Estimates, from a fitted model

# ML-estimated enthalpy of formation [eV/atom]; ML-estimated linear thermal expansivity [ppm/°C]; ML-estimated bulk modulus [GPa]; ML-estimated thermal conductivity [W/m·K]
Dy2Pt2O7 | -2.2, 6.9, 220, 5.9
C2Si | -0.16, 2.4, 240, 316
YIO | -3.0, 17.7, 38, 3.53
Rb2Cl4O11 | -0.53, 52.2, 13, 1.31
hexagonal PrRbCl4 [P-6, hexagonal] | -2.6, 29.1, 27, 0.89
Be0.02Mg0.98O | -3.1, 11.4, 160, 30.9
RbH6C3N17 | 0.20, 36.4, 16, 2.14
Mg4Zr3Si3Pd3 | -0.77, 12.0, 110, 9.3
Nb2MgF12 | -3.3, 20.5, 22, 1.70
IrNi4Er | -0.38, 9.9, 180, 27.1
Sr5C3 | -0.10, 16.9, 33, 2.76
CoH2TeO5 | -1.2, 14.6, 79, 3.04
CCa2 | -0.19, 13.4, 51, 5.8
CNiS3 | -0.22, 15.4, 37, 4.72
Ni2AsHO5 | -1.4, 10.1, 90, 4.99
Ge2S | -0.24, 16.8, 34, 4.50
Nb2S4O13 | -1.8, 19.1, 20, 2.90
MoLa6O12 | -3.5, 9.9, 120, 2.12
LaKCs2Cl6 | -2.5, 29.5, 16, 0.72
Y5Rh4 | -0.75, 11.8, 90, 24.3
Li3KMo2Se8 | -0.8, 26.8, 16, 1.42
Y3Sr2IrBr3O7 | -2.9, 12.8, 68, 1.99
NbLi3F8 | -3.3, 25.1, 43, 1.94
TeSe2 | -0.03, 27.3, 19, 1.59